A fitted model's guesses for materials that may not exist (not simulated directly):

ML-r2SCAN+rVV10 run on amorphous As22Si37Se41 (remark: a learned potential made the glass) finished: formation energy relative to the pure elements = -0.2 eV/atom
ML-r2SCAN+rVV10 run on glassy Si0.38Zn0.36Zr0.26O1.64 (remark: a learned potential made the glass) finished: formation energy relative to the pure elements = -2.8 eV/atom
ML-r2SCAN+rVV10 run on glassy Hf62N21Si17 (2.611 g/cm3) (remark: a learned potential made the glass) finished: formation energy relative to the pure elements = -0.8 eV/atom
ML-r2SCAN+rVV10 run on glassy Si0.73Zr0.27OxNy (N/(N+O) = 0.05) (remark: a learned potential made the glass) finished: formation energy relative to the pure elements = -3.0 eV/atom
ML-r2SCAN+rVV10 run on amorphous Hf75Si20Sc5 oxide (remark: a learned potential made the glass) finished: formation energy relative to the pure elements = -3.6 eV/atom
ML-r2SCAN+rVV10 run on glassy As26Ge26S12Te36 (remark: a learned potential made the glass) finished: formation energy relative to the pure elements = 0.0 eV/atom
ML-r2SCAN run on amorphous Zr83Al17 (remark: a learned potential made the glass) finished: formation energy relative to the pure elements = -0.1 eV/atom
ML-r2SCAN+rVV10 run on amorphous As53Ge19Se28 (remark: a learned potential made the glass) finished: formation energy relative to the pure elements = 0.0 eV/atom
ML-r2SCAN+rVV10 run on amorphous P41Te59 (remark: a learned potential made the glass) finished: formation energy relative to the pure elements = 0.2 eV/atom
ML-r2SCAN+rVV10 run on glassy Si0.84Ba0.06Al0.05B0.05OxNy (N/(N+O) = 0.69) (remark: a learned potential made the glass) finished: formation energy relative to the pure elements = -1.6 eV/atom
ML-r2SCAN+rVV10 run on glassy Al0.92Zr0.08O1.54 (remark: a learned potential made the glass) finished: formation energy relative to the pure elements = -3.3 eV/atom
ML-r2SCAN+rVV10 run on glassy Ge30S18Se40Te12 (remark: a learned potential made the glass) finished: formation energy relative to the pure elements = -0.2 eV/atom
ML-r2SCAN run on amorphous Co71B22Fe7 (remark: a learned potential made the glass) finished: formation energy relative to the pure elements = 0.0 eV/atom
ML-r2SCAN run on a-Ir84Ni5W6Y5 (remark: a learned potential made the glass) finished: formation energy relative to the pure elements = 0.0 eV/atom
ML-r2SCAN+rVV10 run on glassy Zr0.47Ge0.31Hf0.22O2 (remark: a learned potential made the glass) finished: formation energy relative to the pure elements = -3.1 eV/atom
ML-r2SCAN+rVV10 run on glassy Se17Te17Zr66 (remark: a learned potential made the glass) finished: formation energy relative to the pure elements = -0.8 eV/atom
ML-r2SCAN+rVV10 run on glassy Ta0.74Nb0.26O2.5 (remark: a learned potential made the glass) finished: formation energy relative to the pure elements = -3.0 eV/atom
ML-r2SCAN+rVV10 run on glassy Al0.56P0.22Zr0.15La0.07O1.795 (remark: a learned potential made the glass) finished: formation energy relative to the pure elements = -3.2 eV/atom
ML-r2SCAN+rVV10 run on glassy H0.32Si0.26N0.25C0.17 (2.217 g/cm3) (remark: a learned potential made the glass) finished: formation energy relative to the pure elements = -0.4 eV/atom
ML-r2SCAN+rVV10 run on glassy Pb0.7B0.12Mg0.1La0.08O1.1 (remark: a learned potential made the glass) finished: formation energy relative to the pure elements = -1.8 eV/atom
ML-r2SCAN+rVV10 run on a-Ge21Sn79 (remark: a learned potential made the glass) finished: formation energy relative to the pure elements = 0.2 eV/atom
ML-r2SCAN+rVV10 run on glassy Ti0.68Zr0.21Y0.11O1.945 (remark: a learned potential made the glass) finished: formation energy relative to the pure elements = -3.5 eV/atom
ML-r2SCAN+rVV10 run on glassy As29La26Se45 (remark: a learned potential made the glass) finished: formation energy relative to the pure elements = -1.1 eV/atom
ML-r2SCAN run on a-Ni85W9Zr6 (remark: a learned potential made the glass) finished: formation energy relative to the pure elements = 0.0 eV/atom